Rough figures, taken from calculations and perturbed at random

Hf0.5Zr0.5O2 in hafnia's polar orthorhombic form, with Hf and Zr in alternate (001) planes, first-neighbour pair formed by C on the O sublattice and a single Sr atom replacing Hf by approximate HSE06 → transition level above valence band (-1/-2) 3.35 eV
β-Si3N4, 1NN complex of a single Al atom replacing Si with one Hf atom in place of a host Si atom by approximate HSE06 → thermodynamic 0/-1 level above the valence band 0.53 eV
cubic Y2O3 (Ia-3), complex of Hf on the Y site and substitutional Zr on the Y sublattice by approximate HSE06 → +1/0 level relative to the VBM 4.79 eV
wurtzite AlN, one O atom in place of a host N atom as a nearest neighbour of the Zn-on-Al substitution by approximate HSE06 (remark: at or just beyond a band edge in HSE06) → thermodynamic charge transition level (0/-2) from the valence band 5.62 eV